Estimates from a network trained on simulations for known or invented materials.

According to ML-DFT-r2SCAN, a ScAs/ZnS(110) stack has an interfacial energy σ of -0.18 J m⁻².
At the ML-DFT-r2SCAN level, HfPt3 on AlGaN2(000-1) shows an interfacial energy σ of 1.97 J m⁻².
At the ML-DFT-r2SCAN level, a Ta₂Si/InP(110) stack shows an interfacial energy σ of 1.18 J m⁻².
At the ML-DFT-r2SCAN level, an Ir₂P/GaN(0001̄) stack shows an interfacial energy σ of 1.47 J m⁻².
According to ML-DFT-r2SCAN, a Ti/BP(110) stack has an interfacial energy σ of -0.93 J m⁻².
At the ML-DFT-r2SCAN level, Rh2Si on α-Ga2O3(0001) shows an interfacial energy σ of 1.37 J m⁻².
At the ML-DFT-r2SCAN level, Sc5Sn3 on c-BN(001) shows an interfacial energy σ of 2.26 J m⁻².
According to ML-DFT-r2SCAN, an YRh/3C-SiC(110) stack has an interfacial energy σ of 1.47 J m⁻².
According to ML-DFT-r2SCAN, a Ti₅Si₃/AlGaSb₂(001) stack has an interfacial energy σ of 0.93 J m⁻².
At the ML-DFT-r2SCAN level, a Pd₂Ge/InAlP₂(110) stack shows an interfacial energy σ of 0.79 J m⁻².
At the ML-DFT-r2SCAN level, a TiN/Si(111) stack, with interfacial Se shows an interfacial energy σ of 1.46 J m⁻².
At the ML-DFT-r2SCAN level, a La₅Si₃/AlAs(001) stack shows an interfacial energy σ of -0.88 J m⁻².